Surrogate-model predictions

[surrogate r2SCAN] cubic Mo in #229, migration of the O_Mo–V_Mo pair, bcc: migration barrier = 1.32 eV
[surrogate HSE06] zinc-blende Si0.5Ge0.5, S-Ni pair (S_Si–Ni_i), ordered alloy: association energy (energy cost of separating the pair) for neutral defects = 0.44 eV
[ML-predicted HSE06] alpha-quartz GeO2 in P3121, Li on Ge's site next to interstitial Co: association energy (energy cost of separating the pair) for (Li_Ge-Co_i)[2+] formed from Li_Ge[0] + Co_i[2+] = 2.44 eV
[ML-HSE06] SiC in P63mc, Au migration by the vacancy mechanism, 4H, on Si's site, paired with a vacancy of Si, charge +1: migration barrier = 4.55 eV
[surrogate HSE06] wurtzite AlN, Si-Li pair (Si_Al–Li_i): association energy (energy cost of separating the pair) for (Si_Al-Li_i)[2+] formed from Si_Al[+] + Li_i[+] = -0.57 eV
[ML-predicted HSE06] α-Al2O3, Li-Nb pair (Li_Al–Nb_Al) (remark: shallow levels aren't counted): (+/0) thermodynamic transition level above the valence band edge = 0.68 eV
[ML-predicted HSE06] diamond cubic Si, Pd-Si pair (Pd_Si–Si_i): association energy (energy cost of separating the pair) for neutral defects = 2.47 eV
[ML-HSE06] c-In2O3, S-Sn pair (S_O–Sn_In): association energy (energy cost of separating the pair) for (S_O-Sn_In)[+] formed from S_O[0] + Sn_In[+] = -0.02 eV